Estimated by a model fitted to DFT

estimated HSE06 predicts that the Sc_Ga-N_i pair in β-Ga2O3 has an energy gain upon Sc_Ga(0) + N_i(0) → Sc_Ga–N_i(0) of 0.2 eV.

ML-predicted r2SCAN predicts that the As_O-V_O pair in charge state +1 in HfO2 (polar orthorhombic) has a rate-limiting migration barrier of 2.11 eV.

surrogate HSE06 hybrid DFT predicts that vanadium (V, which isn't a vacancy) on Si's site next to vanadium (V, which isn't a vacancy) on Si's site in 4H-SiC [P63mc] (remark: shallow levels aren't counted) has a double donor level (2+/1+) below Ec of 2.69 eV.

ML-estimated HSE06 gives the nearest-neighbour configuration of one Be atom in place of a host In atom and interstitial O in bixbyite In2O3 [Ia-3] (remark: shallow levels aren't counted) a 0/-1 level, VBM-referenced of 1.77 eV.

ML-estimated r2SCAN gives H migration by the interstitial mechanism in GeO2 [P42/mnm] (rutile, charge -1) a long-range migration barrier of 0.8 eV.

ML-predicted HSE06 gives the 1NN complex of C substituting for Si with substitutional O on the Si site in silicon a binding energy (Fermi level at the conduction band's bottom) of 1.24 eV.

surrogate HSE06 predicts that the Be_i-Cl_i complex in tungstenite (WS2) [P63/mmc] has a binding energy for Be_i(+1) + Cl_i(0) → Be_i–Cl_i(+1) of 1.17 eV.

estimated HSE06 gives the Si_Mo-V_S pair in 2H-MoS2 an energy gain upon Si_Mo(-1) + v_S(0) → Si_Mo–v_S(-1) of 0.71 eV.

estimated r2SCAN gives Ti on the Ga site paired with a Ga vacancy in the +2 charge state in zinc-blende GaSb a migration barrier of 1.66 eV.

ML-estimated HSE06 predicts that an interstitial H atom in the first coordination shell of the Nb_Mg substitutional defect in rock-salt MgO (remark: shallow levels aren't counted) has a transition level below conduction band (0/-1) of 0.59 eV.

ML-HSE06 gives the Zn_Ga substitutional defect immediately neighbouring one Sr atom in place of a host Ga atom in wurtzite GaN an association energy for Sr_Ga(0) + Zn_Ga(-1) → Sr_Ga–Zn_Ga(-1) of 0.42 eV.

estimated HSE06 gives a Cu_i interstitial paired with interstitial F in alpha-quartz SiO2 [P3221] a binding energy in the neutral charge state of 5.87 eV.

ML-HSE06 gives a P atom occupying a N site beside As substituting for N in Si2N2O [Cmc21] an energy released by the reaction As_N(0) + P_N(0) → As_N–P_N(0) of 0.14 eV.

ML-HSE06 gives interstitial F and a single H interstitial side by side in ZB GaAs a binding energy (positive if they attract) (F_i(-1) + H_i(+1) → F_i–H_i(0)) of 0.95 eV.

ML-estimated HSE06 gives Ti on Ga's site next to interstitial Fe in cubic GaP an energy released by the reaction Ti_Ga(+1) + Fe_i(+1) → Ti_Ga–Fe_i(+2) of -0.22 eV.

estimated r2SCAN predicts that Fe migration by the interstitial mechanism in SnO [P4/nmm] (tetragonal, charge +3) has an energy barrier for diffusion (excluding formation) of 0.76 eV.

ML-HSE06 predicts that the F_O-Nb_Zn pair in wurtzite ZnO has an energy lowering upon pairing, F_O(+1) + Nb_Zn(+1) → F_O–Nb_Zn(+2) of -0.64 eV.

ML-HSE06 predicts that Mg occupying one Zr site immediately neighbouring the Zr vacancy in monoclinic ZrO2 [P21/c] (remark: shallow levels aren't counted) has a transition level above valence band (0/-2) of 1.63 eV.

ML-estimated HSE06 gives the C-on-B substitution adjacent to one Se atom in place of a host N atom in cubic BN a neutral-state association energy of 3.33 eV.

ML-estimated HSE06 gives Ga on P's site next to Sn on In's site in zinc-blende InP a E_B (neutral) of 1.31 eV.

ML-HSE06 predicts that the S_Ge-Te_Ge pair in germanium has a binding energy (positive if they attract) (between neutral defects) of 1.67 eV.

surrogate HSE06 predicts that substitutional Ba on the Zr site and the Y_Zr substitutional defect on neighbouring sites in Hf0.5Zr0.5O2 in hafnia's polar orthorhombic form, with Hf and Zr in alternate (001) planes has an energy gain upon Ba_Zr(+1) + Y_Zr(0) → Ba_Zr–Y_Zr(+1) of 0.3 eV.

ML-HSE06 gives a nearest-neighbor pair of W in place of one Al atom and Ge in place of one Al atom in cubic AlAs (remark: shallow levels aren't counted) a +2/+1 thermodynamic level (from VBM) of 1.16 eV.

ML-predicted HSE06 gives the K_La-V_La pair, q = -5 in hexagonal La2O3 a long-range migration barrier of 1.82 eV.